Machine-learning estimates for known or invented materials:

At the ML-r²SCAN level, a film of largely disordered Al₃Pt on a-ZrO₂, with 2 O/nm² at the interface (remark: a learned potential made the glass; this method failed a lab check) shows an effective gate work function φ_m,eff of 3.56 eV.

At the ML-r2SCAN+rVV10 level, melt-quenched amorphous Si-Ta-Zr-O (cation ratio Si:Ta:Zr = 82:13:5) (remark: a learned potential made the glass) shows a ρ of 3.03 g/cm³.

At the ML-r²SCAN level, the (101̄) surface plane of Cu₅In₄ intermetallic (space group C2) shows a workfunction of 4.28 eV.

According to ML-r2SCAN+rVV10 with HSE06 band edges, the R3̄m RbDyS₂ (112̄0)/R3̄ ZnSnF₆ (112̄0) interface (remark: 4f levels left out) has a VBO (film − the substrate) of 4.82 eV.